These calculated values have been blurred a little, so none is exact.

The segregation energy (from the interior of Si) for an interfacial As_Ge or As_Si defect in the Si0.75Ge0.25/Si(110) heterostructure (impurity sheet density 1.19×10¹⁴ cm⁻²) (remark: the alloy is an ordered stand-in), according to approximate r²SCAN, is about -0.02 eV.
Density functional theory with approximate r²SCAN puts the vacancy formation energy for diffusion of the Sn_Au-V_Au complex in gold (Au) at 0.12 eV.
When the InxGa1−xP (x = 0.875)–InxAl1−xP (x = 0.9375) heterointerface, (110) orientation, at the in-plane lattice constant of InP is treated with approximate HSE06 + SOC, the electron barrier from the first layer into the second is 0.17 eV.
Approximate r²SCAN predicts the lowest energy found relative to the nearest pair (charge 0, 3.61 Å apart) for Sc on the Si site paired with P on the C site in 4H-silicon carbide to be 0.3 eV.
The migration barrier (within the (0 0 1) plane) for In diffusing interstitially in rhombohedral yttrium oxyfluoride (R-3m, singly positive), according to approximate HSE06, is about 1.39 eV.
At the approximate HSE06 level, the binding energy (positive if they attract) (between neutral defects) for Hf on Al's site next to a vacancy of Al in alpha-Al2O3 (R-3c) (remark: v_Al can rearrange into a lower defect) is 7.24 eV.
The value we adopt for the approximate PBE0 transition level above valence band (+3/+2) of N on the O site paired with Hf on the In site in cubic indium oxide (remark: Hf_In–N_O(+3) has rearranged away from the named sites) is 1.60 eV.
In approximate HSE06, the binding energy (positive if they attract) (between neutral defects) associated with F on O's site next to N on O's site in cubic Sc2O3 (Ia-3) is about 3.85 eV.
The electron barrier from the first layer into the second that approximate HSE06 + SOC assigns to the AlxGa1−xAs (x = 0.5625)–InxAl1−xP (x = 0.5625) heterointerface, (001) orientation, at the in-plane lattice constant of GaAs is about -0.17 eV.
The approximate r2SCAN with HSE06 band edges functional places the electron barrier for O-terminated diamond(110) covered by Zr2Cu (remark: this method failed its lab check) at 2.58 eV.
Evaluating the hole barrier for Im-3m Ta(110)/P42/mnm SnO2(100) (remark: this method failed a lab check: a barrier's change between two metals on one substrate) with approximate r2SCAN+rVV10 with HSE06 band edges gives about 4.00 eV.
For the segregation energy (from the interior of Si0.25Ge0.75) for Li as an interstitial at the interface of Ge on Si0.25Ge0.75(001) (0.79×10¹⁴ per cm²) (remark: the alloy is an ordered stand-in), the approximate r²SCAN value is about 0.1 eV.
Result for Fm-3m Cu(111)/Fd-3m C(111) (remark: this method failed a lab check: a barrier's change between two metals on one substrate), approximate r2SCAN+rVV10 with HSE06 band edges level, electron barrier: about 4.46 eV.
